Estimates, from a fitted model

For each compound: ML-estimated thermal conductivity [W/(m K)]; ML-estimated Debye temperature Θ_D [K]
GaCuSe0.15S0.85Br2 is 1.16, 200
CuNdOSe is 2.22, 270
LaMg2Mo5NaO16 is 3.01, 470
cubic Al2Ge3Mg3O12 [Ia-3d] is 4.42, 660
LaPTe3 is 0.89, 180
Se8TiZr3 is 3.00, 220
BaIn2SiTe6 [R3] is 0.470, 150
EuBiPd is 4.82, 160